Q: What does ML-r2SCAN give for orthorhombic Ti9Cr3Si4 (space group Cmmm)?
A: The smallest principal value of unscreened ħω_p is 1.51 eV.

Q: What does ML-r2SCAN give for tetragonal FeRu2Pt (space group I-4m2)?
A: The smallest principal value of unscreened ħω_p is 3.66 eV.

Q: What does ML-r2SCAN give for orthorhombic Sc2CuBe3 (space group Pmm2)?
A: The smallest principal value of unscreened ħω_p is 3.92 eV.

Task: estimate the ML-r2SCAN result for hexagonal Ti6SnAl (space group P-6m2).
Answer: smallest principal value of unscreened ħω_p 1.90 eV

Task: estimate the ML-r2SCAN result for tetragonal LuFe4Al8 (space group I4/mmm).
Answer: smallest principal value of unscreened ħω_p 3.37 eV

Task: estimate the ML-r2SCAN result for monoclinic Pt3CuZn (space group C2/c).
Answer: smallest principal value of unscreened ħω_p 4.35 eV

Q: What does ML-r2SCAN give for rhombohedral Sr3Y4Mg6Zn4Ga9 (space group R3m)?
A: The smallest principal value of unscreened ħω_p is 2.12 eV.

Q: What does ML-r2SCAN give for orthorhombic Ca2RuIrGe2 (space group Ibam)?
A: The smallest principal value of unscreened ħω_p is 2.19 eV.